Predictions of a model fitted to DFT for possibly hypothetical materials

| Formula | Symmetry | Theory | Spectral width of the hyperbolic regime [eV] |
|---|---|---|---|
| tetragonal BaPd2BiP | #129 | ML-r2SCAN+rVV10 | 0.000 |
| orthorhombic PtIrSe2 | #62 | ML-r2SCAN | 0.000 |
| tetragonal Te4MoIn3 | #123 | ML-r2SCAN | 0.001 |
| rhombohedral La4SnS3 | #166 | ML-r2SCAN+rVV10 | 0.000 |
| Pd2Cu5Sn | Pbam | ML-r2SCAN | 0.000 |
| tetragonal Ti5Be2Al2Pt2 | #129 | ML-r2SCAN | 0.000 |
| tetragonal ScMn2Ca9 | #123 | ML-r2SCAN | 0.000 |
| tetragonal Zr4AlSe3 | #139 | ML-r2SCAN | 0.000 |
| monoclinic Sr5AuGa4 | #11 | ML-r2SCAN | 0.000 |
| tetragonal Hf2In3Ga4Al | #115 | ML-r2SCAN | 0.000 |
| orthorhombic PtAg10Ga2 | #69 | ML-r2SCAN | 0.000 |
| trigonal Sr4Ca8Nb3Ru3O24 | #149 | ML-r2SCAN | 0.100 |
| monoclinic Zr2CuIn3 | #8 | ML-r2SCAN | 0.000 |
| rhombohedral Sc2PdSi2 | #148 | ML-r2SCAN | 0.000 |
| rhombohedral Ta5Ti2Al2Zn3Mo3 | #160 | ML-r2SCAN | 0.000 |
| orthorhombic Sc5Pd | #65 | ML-r2SCAN | 0.000 |